Neither calculated nor measured, every value below is a machine-learned model's estimate of what the named method would find. Some random noise has been added.

The ML-predicted HSE06 neutral-pair binding energy (positive when the pair is more stable than its separate neutral parts) for interstitial vanadium and Au on the Ge sublattice on neighbouring sites in SiGe, ordered as zinc blende (the real alloy is random) is 1.95 eV.
ML-predicted r2SCAN+rVV10 | an interface holding 0.93 ML of Zr between In(101) and VN(001) (rock salt structure) (remark: this method has passed no lab check, and failed one on pairs that react) | relaxed work of separation | 2.8 J/m2
The ML-predicted r2SCAN number for the interfacial work of separation of the Mo(110)/zircon-type ScPO4(100) junction incorporating C at a coverage of 0.82 ML (remark: not checked against measurements) is 0.5 J/m².
ML-predicted HSE06 puts the interstitial trapping energy (energy before capture minus energy after, neutral charge states throughout) for Pt at an interstitial site bound to a cluster of three N substituted next to a vacancy in germanium at 1.4 eV.
Checked the ML-predicted r2SCAN segregation energy for an extra Ta atom between lattice sites at the interface of Mo3Ge on Ge(110) (remark: an idealized interface) and got about -3.1 eV.
ML-predicted r2SCAN | an interface holding C at a dose of 4.7e14 cm^-2 between Ni(001) and SiC(110) (zinc blende structure) (remark: not checked against measurements) | relaxed separation work (lower of the values for leaving the impurity on the film or on the substrate) | 2.8 J/m2
Applied to Pd(111) deposited over 1.1e15 C atoms per square centimetre on rutile-type SnO2(110) (remark: not checked against measurements), ML-predicted r2SCAN gives the relaxed adhesion energy (work per area to split the interface, minimized over which surface keeps the impurity) as 1.4 J/m2.
When F substituting for O and Na on the Ce sublattice in adjacent positions in the CeO2 (Fm-3m) lattice (remark: all defects neutral) is treated with ML-predicted HSE06, the pairwise binding energy is about 3.3 eV.
With exchange and correlation described by ML-predicted HSE06, the binding energy for SiGe containing one vanadium atom in an interstitial position and Mn occupying one Ge site as nearest neighbours (remark: all defects neutral) is 2.5 eV.
For reference, the ML-predicted r2SCAN+rVV10 interfacial work of separation (both surfaces relaxed, impurity retained by the one that binds it more strongly) for Au(001) on TiN(001) (rock salt structure) with 0.90 ML of C trapped beneath the film (remark: this method has passed no lab check, and failed one on pairs that react) is 0.33 J/m².
If you need the relaxed work of adhesion for Ti(0001) on orthorhombic perovskite-type LaScO3(010) with S at a coverage of 0.62 ML between them (remark: this method failed a lab check: a work of adhesion's change between two substrates), ML-predicted r2SCAN+rVV10 gives about 1.56 J/m2.
Turning to a pair of adjacent defects in Si comprising substitutional W and the Pt_i defect (remark: all defects neutral), the ML-predicted HSE06 defect-pair binding energy amounts to 1.8 eV.
Next is a substitutional Se atom at the buried interface of Ti2Pd3-covered SiGe(110) (remark: an idealized interface), where ML-predicted r2SCAN puts the segregation energy (final minus initial energy as the dopant leaves the semiconductor interior for the best interface site) at -2.3 eV.
With ML-predicted r2SCAN, the work of separation after relaxation for TiAl(101) on Hf-ended SrHfO3(101) (orthorhombic perovskite structure) with 0.15 ML of Cl where the two meet (remark: not checked against measurements) is 0.16 J/m².
For the pair binding energy (neutral charge states, negative if unbound) for the 1NN complex of C occupying one O site with the Au-on-La substitution in hexagonal La2O3, the ML-predicted HSE06 value is about 2.70 eV.
ML-predicted r2SCAN puts the segregation energy (negative when the best interface site is more stable than a site inside the semiconductor) for the V3Ge/Si(001) interface with a single C interstitial (remark: an idealized interface) at -0.9 eV.
As for Re occupying one Ge site adjacent to one F atom in place of a host Ge atom in SiGe, ordered as zinc blende (the real alloy is random) (remark: all defects neutral), the defect-defect binding energy with ML-predicted HSE06 comes out at about 1.1 eV.
